Surrogate-model predictions

2H-MoS2 [P63/mmc], 1NN complex of a single Al atom replacing Mo with an extra Li atom between lattice sites | ML-estimated HSE06 | association energy for Al_Mo(-3) + Li_i(+1) → Al_Mo–Li_i(-2): 1.42 eV
cuprite Cu2O, Ga on Cu's site next to N on O's site | estimated HSE06 (remark: shallow levels aren't counted) | +1/0 thermodynamic level (from VBM): 1.41 eV
ZrSiO4 [I41/amd], I_O with a neighbouring V_O with charge +1, zircon-type | ML-r2SCAN | rate-limiting migration barrier: 4.05 eV
wurtzite GaN, Mg_Ga substitution beside Cu in place of one Ga atom | ML-HSE06 | binding energy (positive if they attract) (between neutral defects): 0.37 eV
c-In2O3, Sc_In-In_i pair | ML-HSE06 | binding energy with pair and constituents neutral: 0.56 eV
diamond-cubic Ge, Be interstitial and the As_Ge substitutional defect side by side | ML-predicted HSE06 | binding energy at E_F = mid-gap: 0.4 eV
sphalerite-type CdTe, S-on-Te substitution immediately neighbouring the Si_Cd substitutional defect | ML-predicted HSE06 | neutral-state association energy: 0.35 eV
β-Si3N4, La-on-Si substitution and one Te atom in place of a host N atom on neighbouring sites | surrogate HSE06 | binding energy with pair and constituents neutral: 4.93 eV
alpha-Al2O3, Ge_Al substitutional defect and Lu substituting for Al side by side | ML-predicted HSE06 | binding energy associated with Ge_Al(+1) + Lu_Al(0) → Ge_Al–Lu_Al(+1): 0.14 eV
3C-SiC [F-43m], Co_C substitutional defect and one Al atom in place of a host C atom side by side | surrogate HSE06 | binding energy of the neutral pair: 1.19 eV
silicon, interstitial oxygen beside an extra, interstitial cobalt atom | ML-estimated HSE06 | fixed-charge binding energy (q = 0): 0.39 eV
zinc-blende GaAs, Mn at an interstitial site adjacent to the Si-on-As substitution | surrogate HSE06 | binding energy in the neutral charge state: 1.47 eV